Ce3Mn4Si4 (space group Immm) was studied in ML-r2SCAN, where its heat of formation equals -0.57 eV/atom.